Formula	Theory	Remark	Unrelaxed work of separation [J/m²]
film of crystalline Ta₃Hf on a-ZrO₂	ML-DFT-r2SCAN	a learned potential made the glass	3.86
film of SbGe on a-ZrO₂, with 7 interfacial O atoms per nm²	ML-DFT-r2SCAN	a learned potential made the glass	2.46
crystalline Mo3TiN4 on amorphous Al2O3	ML-DFT-r2SCAN	a learned potential made the glass	1.44
Pt on amorphous SiO2	ML-DFT-r2SCAN	a learned potential made the glass	0.38
film of rhenium monosilicide on a-Al₂O₃	ML-DFT-r2SCAN	a learned potential made the glass	1.31
film of Cu₃Sr on a-Al₂O₃	ML-DFT-r2SCAN	a learned potential made the glass	1.85
film of AgV on a-ZrO₂, with 7 interfacial O atoms per nm²	ML-DFT-r2SCAN	a learned potential made the glass	2.81
film of crystalline Os₃Tc on a-Al₂O₃	ML-DFT-r2SCAN	a learned potential made the glass	1.53
film of Tc₃Cr on a-Al₂O₃	ML-DFT-r2SCAN	a learned potential made the glass	2.25
film of crystalline Au₃Ni on a-HfO₂, with 2 interfacial O atoms per nm²	ML-DFT-r2SCAN	a learned potential made the glass	1.77
Hf3Sr on amorphous Al2O3	ML-DFT-r2SCAN	a learned potential made the glass	2.51
film of Al₃Co on a-ZrO₂	ML-DFT-r2SCAN	a learned potential made the glass	1.88